Surrogate-model predictions

BiF3(101) grown on BaMoO4(112) by ML-estimated r²SCAN+rVV10 → work of separation 0.81 J/m²
NbRu(101) grown on TeO2(100) by ML-estimated r²SCAN+rVV10 (remark: this method failed a lab check: work of separation) → work of separation 3.58 J/m²